Properties predicted by machine learning for real and hypothetical materials.

We ran ML-r²SCANh on Sr9Hf10Mg6O35 (Cmm2) and found that its electronic dielectric constant is 3.73.
We ran ML-DFT (r2SCAN) on Ag3Au5P6 (I-43m) (temperature: 300) and found that its r2SCAN-BTE orientationally averaged lattice thermal conductivity at room temperature in the isotopically pure limit is 0.65 W m⁻¹ K⁻¹.
We ran ML-r²SCAN with HSE06 band edges on a N-on-S antisite (NS) in C12H8N4S (C2/c) (remark: further charges may be stable) and found that its ε(0/1-) − E_v is 1.77 eV.
When amorphous Al78Nb13Zr9 oxide is calculated with ML-r²SCAN+rVV10 (remark: a learned potential made the glass), the density is 3.77 g/cm3.
We ran ML-r²SCAN+rVV10 on MnRbS3Y (Cmcm) and found that its electron band mass is 2.71 m_e.
When 67.4SiO2–14.3Al2O3–18.3GeO2 glass (mol%) is calculated with ML-r²SCAN+rVV10 (remark: a learned potential made the glass), the density is 2.60 g/cm3.
When HfTiW (P-62m) is calculated with ML-DFT (r2SCAN), the plasma frequency is 3.09 eV.
We ran ML-r²SCAN+rVV10 on AuMo12ReSe12 (C2/m) and found that its formation enthalpy is -0.42 eV atom⁻¹.